Machine-learning estimates, not calculations

At the ML-HSE06 hybrid DFT level, the Ga(O)-Cr(i) associate in beta-Ga2O3 (remark: shallow levels aren't counted) shows a transition level ε(0/-) measured from the VBM of 3.93 eV.

At the ML-estimated HSE06 hybrid DFT level, the Ca(B)-Sb(B) associate in cubic BAs (remark: shallow levels aren't counted) shows a transition level ε(2+/+) measured from the VBM of 0 eV.

According to estimated HSE06 hybrid DFT, the As(Si)-Au(Ge) associate in zinc blende SiGe (long-range-ordered alloy) (remark: shallow levels aren't counted) has a transition level ε(0/-) measured from the VBM of 0.67 eV.

At the ML-estimated HSE06 hybrid DFT level, the Al(B)-Ca(B) associate in BN (space group F-43m) (remark: shallow levels aren't counted) shows a transition level ε(+/0) measured from the VBM of 0.67 eV.

According to estimated HSE06 hybrid DFT, the Ga(O)-Re(Ga) associate in InGaZnO4 (space group P2/m) (long-range-ordered alloy) (remark: shallow levels aren't counted) has a transition level ε(0/-) measured from the VBM of 2.93 eV.

At the surrogate HSE06 hybrid DFT level, Ca on Al's site next to Ni on Al's site in wurtzite AlN (space group P63mc) (remark: shallow levels aren't counted) shows a transition level ε(0/-) measured from the VBM of 1.27 eV.

According to surrogate HSE06 hybrid DFT, Ag on Si's site next to interstitial Co in diamond cubic Si (space group Fd-3m) (remark: shallow levels aren't counted) has a transition level ε(0/-) measured from the VBM of 0.8 eV.

According to estimated HSE06 hybrid DFT, the C(S)-P(S) associate in 2H-WS2 (remark: shallow levels aren't counted) has a transition level ε(-/2-) measured from the VBM of 1.26 eV.

According to surrogate HSE06 hybrid DFT, the Cu(i)-Cu(i) associate in zircon (ZrSiO4) (remark: shallow levels aren't counted) has a transition level ε(4+/3+) measured from the VBM of 1.55 eV.

At the surrogate HSE06 hybrid DFT level, Hf on Mg's site next to interstitial Mn in MgO (space group Fm-3m) (remark: shallow levels aren't counted) shows a transition level ε(+/0) measured from the VBM of 5.69 eV.

At the ML-estimated HSE06 hybrid DFT level, the F(i)-Na(i) associate in GaN (remark: shallow levels aren't counted) shows a transition level ε(+/0) measured from the VBM of 0.3 eV.

At the estimated HSE06 hybrid DFT level, the Ca(Hf)-F(O) associate in HfZrO4 (space group Pc) (long-range-ordered alloy) (remark: shallow levels aren't counted) shows a transition level ε(+/-) measured from the VBM of 1 eV.

According to ML-HSE06 hybrid DFT, the Hf(O)-N(O) associate in m-HfO2 (remark: shallow levels aren't counted) has a transition level ε(5+/3+) measured from the VBM of 2.44 eV.

According to surrogate HSE06 hybrid DFT, the Al(Zr)-K(i) associate in monoclinic ZrO2 (remark: shallow levels aren't counted) has a transition level ε(+/0) measured from the VBM of 0.68 eV.

At the ML-HSE06 hybrid DFT level, the C(Ga)-Cr(i) associate in GaAs (remark: shallow levels aren't counted) shows a transition level ε(0/-) measured from the VBM of 1.19 eV.

According to ML-HSE06 hybrid DFT, the La(Mo)-P(S) associate in 2H-MoS2 (remark: shallow levels aren't counted) has a transition level ε(0/-) measured from the VBM of 0.75 eV.

According to ML-predicted HSE06 hybrid DFT, Ba on Sn's site next to Ga on Sn's site in rutile SnO2 (space group P42/mnm) (remark: shallow levels aren't counted) has a transition level ε(+/0) measured from the VBM of 0.52 eV.

At the ML-estimated HSE06 hybrid DFT level, Li on Al's site next to P on Al's site in zinc-blende AlAs (space group F-43m) (remark: shallow levels aren't counted) shows a transition level ε(0/-) measured from the VBM of 1.79 eV.

At the surrogate HSE06 hybrid DFT level, the v(In)-Na(i) associate in InP (remark: shallow levels aren't counted) shows a transition level ε(-/2-) measured from the VBM of 0.47 eV.

According to surrogate HSE06 hybrid DFT, the C(Ce)-Na(i) associate in cubic CeO2 (remark: shallow levels aren't counted) has a transition level ε(3+/2+) measured from the VBM of 0.56 eV.

According to surrogate HSE06 hybrid DFT, the Sb(Si)-Cr(i) associate in beta-Si3N4 (remark: shallow levels aren't counted) has a transition level ε(3+/2+) measured from the VBM of 0.61 eV.

According to surrogate HSE06 hybrid DFT, the Sn(Sc)-Ni(i) associate in cubic Sc2O3 (space group Ia-3) (remark: shallow levels aren't counted) has a transition level ε(2+/+) measured from the VBM of 3.05 eV.

According to surrogate HSE06 hybrid DFT, a Mg-for-Al substitution next to vanadium in an interstitial position in sapphire (Al2O3) (remark: shallow levels aren't counted) has a transition level ε(-/2-) measured from the VBM of 7.83 eV.

According to surrogate HSE06 hybrid DFT, the F(O)-N(i) associate in cuprite (Cu2O) (remark: shallow levels aren't counted) has a transition level ε(0/-) measured from the VBM of 1.61 eV.

At the estimated HSE06 hybrid DFT level, the Mo(Ga)-C(i) associate in GaSb (remark: shallow levels aren't counted) shows a transition level ε(0/-) measured from the VBM of 0.34 eV.

At the surrogate HSE06 hybrid DFT level, the O(Te)-Si(Zn) associate in ZnTe (remark: shallow levels aren't counted) shows a transition level ε(0/2-) measured from the VBM of 2.2 eV.

At the ML-estimated HSE06 hybrid DFT level, the Cl(Se)-Co(i) associate in ZnSe (remark: shallow levels aren't counted) shows a transition level ε(+/0) measured from the VBM of 2.19 eV.

According to estimated HSE06 hybrid DFT, the Be(In)-Zr(In) associate in c-In2O3 (remark: shallow levels aren't counted) has a transition level ε(+/0) measured from the VBM of 0.82 eV.

At the ML-HSE06 hybrid DFT level, the Ge(Y)-K(i) associate in cubic Y2O3 (space group Ia-3) (remark: shallow levels aren't counted) shows a transition level ε(0/-) measured from the VBM of 4.74 eV.

According to ML-HSE06 hybrid DFT, the F(O)-Sr(Si) associate in α-quartz SiO2 (remark: shallow levels aren't counted) has a transition level ε(0/-) measured from the VBM of 2.23 eV.

At the ML-HSE06 hybrid DFT level, the Ga(Ge)-Zn(Ge) associate in Ge (remark: shallow levels aren't counted) shows a transition level ε(-/2-) measured from the VBM of 0.27 eV.

At the ML-estimated HSE06 hybrid DFT level, the B(Si)-S(O) associate in Si2N2O (space group Cmc21) (remark: shallow levels aren't counted) shows a transition level ε(0/-) measured from the VBM of 2.33 eV.